Properties predicted by machine learning for known or invented materials (not calculations):

We ran ML-r2SCAN+rVV10 on the (100) surface of AlGaSeSI2 (Pnma) and found that its E_vac − E_VBM is 6.32 eV.
When Ag3Sn6As (P2/m) is calculated with ML-DFT-r2SCAN, the formation enthalpy is 0.08 eV atom⁻¹.
We ran ML-DFT-r2SCAN on a (10-11)-oriented surface of Cd2SrP2 (P-3m1, trigonal) and found that its E_vac − E_VBM is 3.94 eV.
When C4H8As10O2 (P-1) is calculated with ML-r2SCAN+rVV10, the m_h* is 1.68 m₀.
When a (001)-oriented surface of Bi2AuY (P4/nmm, tetragonal) is calculated with ML-DFT-r2SCAN, the specific surface energy is 0.51 J m-2.
When Bi2SeS2 (R-3m, rhombohedral) is calculated with ML-r2SCAN and r2SCAN+rVV10, the clamped-ion dielectric permittivity ε(∞) is 13.1.
We ran ML-DFT-r2SCAN on LaYGa4IrRh2 (P4/nmm) and found that its estimated band gap is 0.00 eV.
We ran ML-r2SCAN+U on Mo2ZnBa3O9 (C2, monoclinic) and found that its formation enthalpy is -2.58 eV atom⁻¹.
We ran ML-r2SCAN+rVV10 on C16H14N2MgO5 (P-1) and found that its formation enthalpy is -0.41 eV atom⁻¹.
We ran ML-DFT-r2SCAN on a dilute Al solute in Pd (Fm-3m) and found that its enthalpy of dissolution of the solute from its elemental form is -2.68 eV.
When Cd2MgCaTe4O12 (P1, triclinic) is calculated with ML-DFT-r2SCAN, the electronic contribution to the dielectric constant from r2SCAN is 3.95.
When CdZn7Li16Si8O32 (P-1, triclinic) is calculated with ML-DFT-r2SCAN, the formation enthalpy is -2.45 eV atom⁻¹.
When NiCuCaTe3 (P3m1, trigonal) is calculated with ML-DFT-r2SCAN, the bulk modulus is 47.5 GPa.
We ran ML-r2SCAN and r2SCAN+rVV10 on InGeTe3 (R-3, rhombohedral) and found that its ε_s is 17.9.
When Si33C31 (P-43m) is calculated with ML-r2SCANh, the ε_s is 9.5.
When Fm-3m CdF2(111) on P-6m2 WC(10-10) is calculated with ML-r2SCAN+rVV10 (remark: this method failed a lab check), the ideal work of separation is 0.73 J m-2.
We ran ML-r2SCAN with HSE06 band edges on O(F) in MgKF3 (Pm-3m, cubic) (remark: further charges may be stable) and found that its E(+/0) - E_VBM is 1.63 eV.
When SnAsO3 (R3m, rhombohedral) is calculated with ML-r2SCAN+rVV10, the shear modulus of elasticity is 15.2 GPa.
We ran ML-DFT-HSE06 on Cd2Sn4GeP4I2 (P21/c) and found that its estimated band gap is 1.01 eV.
We ran ML-DFT-r2SCAN on non-crystalline silicon-selenium-sulfur (20 at.% Si, 22 at.% Se and 58 at.% S) (remark: a learned potential made the glass) and found that its DC dielectric constant is 5.01.
When amorphous iron-cobalt-boron (72 at.% Fe, 16 at.% Co and 12 at.% B) is calculated with ML-DFT-r2SCAN (remark: a learned potential made the glass; the modulus is about 15% above a fully relaxed glass's), the elastic modulus (E) is 161 GPa.
When Nb2Ba3S8 (P2/m, monoclinic) is calculated with ML-r2SCAN+rVV10, the average electron effective mass is 0.88 m₀.
When amorphous W28Ti27La25Zr20 oxide is calculated with ML-r2SCAN+rVV10 (remark: a learned potential made the glass), the elastic modulus (E) is 80 GPa.
We ran ML-r2SCAN+rVV10 on amorphous Se79Si21 oxide (remark: a learned potential made the glass) and found that its E_form is -1.41 eV atom⁻¹.